Estimates for ideal, clean interfaces

Within ML-estimated r2SCAN+rVV10, rhombohedral Bi(01-12)/tetragonal CaMoO4(101) (remark: this method failed a lab check: work of separation) is found to have a work of separation of 0.34 J/m².

Within ML-estimated r2SCAN+rVV10, C2 Ni5Ge3(100) on P6/mmm YSi2(10-10) is found to have a work of separation of 3.43 J/m².

fcc Au(110)/hexagonal Zr3Al3C5(0001) was studied in ML-estimated r2SCAN+rVV10, where its work of separation equals 2.85 J/m².

A15 Nb3Au(100)/hexagonal Ti5Si3(10-10) was studied in ML-estimated r2SCAN+rVV10, where its work of separation equals 4.02 J/m².

Within ML-estimated r2SCAN+rVV10, orthorhombic V3B4(001)/tetragonal Co2B(110) is found to have a work of separation of 5.08 J/m².

La(111)/O-ended PdCoO2(0001) was studied in ML-estimated r2SCAN+rVV10 (remark: this method has passed no lab check, and failed one on pairs that react), where its work of separation equals 5.15 J/m².

tetragonal SrAu2O4(112)/tetragonal BaS3(100) was studied in ML-estimated r2SCAN+rVV10, where its work of separation equals 1.32 J/m².

Within ML-estimated r2SCAN+rVV10, Fm-3m CoSi2(110) on Fm-3m TbAs(100) is found to have a work of separation of 1.64 J/m².